crystal & symmetry & method & color coordinate L* \\
\hline
GdY7Zn3Co3N5 & P4/mmm & ML-DFT-r2SCAN & 71.1 \\